To the reader: each result here is what a machine-learned model estimates the named functional would give, not a calculation or measurement. Some random noise has been added.

The surrogate r²SCAN number for the interfacial dopant segregation energy of the vanadium interstitial at the plane of contact between hafnium dihydride and silicon(111) (remark: an idealized interface) is about -2.2 eV.
For a complex of substitutional Cr and substitutional Cl (CrSi–ClSi) in Si, the E_bind (energy cost of separating the pair) for neutral pair from neutral constituents at the surrogate HSE06 level of theory is 2.17 eV.
For the solute segregation energy (energy with the dopant at its preferred interface site less that with it in the semiconductor) for O at an interstitial site at the junction of tungsten and silicon(110) (remark: an idealized interface), the surrogate r²SCAN value is -0.7 eV.
Entry for the gallium(010)/niobium pentoxide (111) (B-type pentoxide type) interface after the addition of 6.9e14 atoms/cm² of Mg (remark: not checked against measurements): surrogate r²SCAN work of separation after relaxation = 1.69 J m⁻².
For a substitutional As atom in the interfacial region of cobalt disilicide/silicon(111) (remark: an idealized interface), the bulk-to-interface transfer energy (dopant energy at the best interface site minus that in the semiconductor) at the surrogate r²SCAN level of theory is -0.4 eV.
The value we adopt for the surrogate r²SCAN relaxed interfacial work of separation of ruthenium(0001) on tantalum monoboride (111) (CrB type) with Cl impurities at 3.3e14 cm⁻² trapped beneath the film (remark: not checked against measurements) is 0.9 J m⁻².
Turning to Sb occupying one Si site at the Mo₈P₅/silicon(111) interface (remark: an idealized interface), the surrogate r²SCAN dopant segregation energy (positive if the dopant prefers the semiconductor interior to every interface site) amounts to -1.5 eV.
If surrogate r²SCAN is used for interstitial Co at the interface that silicon(001) forms with palladium (remark: an idealized interface), the resulting best-site segregation energy (interface minus semiconductor interior) is about -1.56 eV.
Evaluating the binding energy (neutral pair from neutral constituents, > 0 is attractive) for the F_O-Sc_Ti complex in tetragonal strontium titanate (I4/mcm, tetragonal) with surrogate HSE06 gives about 3.51 eV.
Question: For an aluminum interstitial complexed with a chromium interstitial in cuprite (Cu$_2$O), what is the pairing energy (> 0 is attractive) for neutral pair from neutral constituents in surrogate HSE06? Answer: 2.5 eV.
For the ruthenium(0001)-on-tantalum monoboride (111) (CrB type) interface carrying H at a dose of 3.3e14 cm^-2 (remark: not checked against measurements), the relaxed work of separation (impurity left on the energetically preferred surface) at the surrogate r²SCAN level of theory is 3.9 J m⁻².
Next is rhodium silicide on silicon(110) with the Nb interstitial at the interface (remark: an idealized interface), where surrogate r²SCAN puts the interfacial segregation energy (energy at the preferred interface site, taking the semiconductor interior as zero) at -1.6 eV.
For the interface segregation energy (lowest-energy interface site minus semiconductor bulk site) of the strontium monogermanide (relaxed from COD 2311053)/silicon(110) heterointerface hosting a substitutional N atom (remark: an idealized interface), surrogate r²SCAN yields -2.5 eV.
For the energy of segregation (dopant at the optimal interface site minus dopant in the semiconductor) for tantalum on germanium(001) with a single H interstitial at the interface (remark: an idealized interface), the surrogate r²SCAN value is about -1.4 eV.
For a pair made of Nb at a substitutional site and Nb at an interstitial site in α-Ge, the binding energy E$_b$ (positive = bound) for neutral defects expected from surrogate HSE06 is 1.8 eV.
Within surrogate HSE06, the complex binding energy for neutral defects (isolated defects minus complex) for the S-S pair (S(i)–S(Ge)) in diamond-cubic germanium (No. 227) comes to 1.4 eV.
The surrogate HSE06 data give the binding energy (positive if they attract) (between neutral defects) for nitrogen at the tellurium position complexed with hafnium at the zinc position (N_{Te}–Hf_{Zn}) in zinc-blende TeZn as 3.3 eV.
